{"formula": "PuSCl2", "sg": "No. 71", "xc": "ML-r2SCAN+rVV10", "hole mass [m_e]": 2.17}
{"formula": "Ga5Cu5Sn3Sb2Se12S8", "sg": "No. 82", "case": "(103) facet", "xc": "ML-r2SCAN+rVV10", "surface energy per unit area [J/m^2]": 0.48}